A fitted model's guesses for materials that may not exist:

Al2 Cu1 O6 Pd1 in P-1 was studied in ML-DFT-r2SCAN, where its hole mass equals 6 m_e. an As1 S1 Sb1 Se2(11-20) slab in R3m was studied in ML-r2SCAN+rVV10, where its surface energy equals 0.4 J/m². Within ML-DFT-r2SCAN, lead sulphate in Cmcm is found to have a formation energy of -1.6 eV per atom. B6 Br1 H12 K3 Se4 in P63mc was studied in ML-DFT-r2SCAN, where its static dielectric constant equals 5.7. Within ML-DFT-r2SCAN, a neutral N vacancy in In2Hf5N3 in R-3m (N-rich) is found to have a formation energy of 3.7 eV. Within ML-r2SCAN+rVV10, amorphous B0.58Si0.42OxNy (N/(N+O) = 0.32) (remark: a learned potential made the glass) is found to have a density of 2.1 g/cm³. AuCu on GaAs(110) was studied in ML-r2SCAN with HSE06 band edges (remark: this method failed a lab check), where its electron barrier equals 0.8 eV. a N12 Sc5 W6(0001) slab in R-3m was studied in ML-DFT-PBEsol, where its work function equals 6.8 eV. Ca6PdPt2 in Pnma was studied in ML-DFT-r2SCAN, where its predicted band gap equals 0.0 eV. amorphous Hf71P23Zr6 oxynitride with 35% N was studied in ML-r2SCAN+rVV10 (remark: a learned potential made the glass), where its Young's modulus equals 143 GPa. Within ML-DFT-HSE06, the europium self-interstitial in europium dibromide in Fm-3m (remark: further charges may be stable) is found to have a transition level above valence band (+1/0) of 3.0 eV. Ga1 Sc3 Zn1 in Cmcm was studied in ML-DFT-r2SCAN, where its bulk modulus equals 76 GPa.